Compound	Symmetry	System	Method	Remark	Result
HfO₂–AlAu interface	-	-	ML-r2SCAN meta-GGA	a learned potential made the glass; this method failed a lab check	EWF 3.66 eV
Ba2Zr3ReF20	P1	F on Zr's site	ML-r2SCAN with HSE06 band edges	further charges may be stable	E(+/0) - E_VBM 0.85 eV
amorphous Zr72Ba21Ti7 oxide	-	-	ML-r2SCAN with HSE06's shift	a learned potential made the glass; this method failed a lab check	estimated Tauc-plot optical bandgap 4.88 eV
Ac2 H1 Li1 S3	Immm, no. 71	(100) facet	an ML model of the study of adsorption in HSE06+D4 (starting from r2SCAN's structures)	-	energy of adsorption of sulfur from D4-corrected HSE06 -0.42 eV